Estimates for ideal, clean interfaces

P63/mmc Pt2Si3(0001) on Pnma NiSi(001) by estimated r2SCAN+rVV10 -> separation work 2.5 J m⁻²
Im-3m Na(110) on P42/mnm GeO2(100) by estimated r2SCAN+rVV10 (remark: this method failed a lab check: work of separation) -> separation work 1.1 J m⁻²
I4/m Ti4O5(100) on P-4m2 InGaSb2(001) [zincblende (100)] by estimated r2SCAN+rVV10 (remark: this method failed a lab check: work of separation) -> separation work 1.6 J m⁻²
Cmcm ZrGe2(021) on Fm-3m Au(110) by estimated r2SCAN+rVV10 -> separation work 2.2 J m⁻²
P63/mmc LiO(11-20) on I4mm BaSrTi2O6(100) [perovskite (110)] by estimated r2SCAN+rVV10 -> separation work 1.8 J m⁻²
P63/mmc Ti2GaN(0001) on Fm-3m YH2(110) by estimated r2SCAN+rVV10 -> separation work 2 J m⁻²
Zr(0001) coating on C-terminated Ti3AlC(001) (antiperovskite type) by estimated r2SCAN+rVV10 (remark: this method has passed no lab check, and failed one on pairs that react) -> ideal work of separation (W_sep) 3.8 J m⁻²
P-6m2 ZrTe(10-11) on R-3 BaSnF6(01-12) by estimated r2SCAN+rVV10 (remark: this method failed a lab check: work of separation) -> separation work 2.1 J m⁻²
I-42d CuInSe2(110) on F-43m BeTe(110) by estimated r2SCAN+rVV10 -> separation work 1.1 J m⁻²
R-3m Al4C3(0001) on R-3m TlSbTe2(0001) by estimated r2SCAN+rVV10 -> separation work 0.3 J m⁻²
P63/mmc Ru(10-10) on Cmcm NiB(111) by estimated r2SCAN+rVV10 -> separation work 4.6 J m⁻²
Mg(0001) on ZnO(10−10) (wurtzite structure) by estimated r2SCAN+rVV10 (remark: this method failed a lab check: a work of adhesion's change between two substrates) -> ideal work of separation (W_sep) 1.4 J m⁻²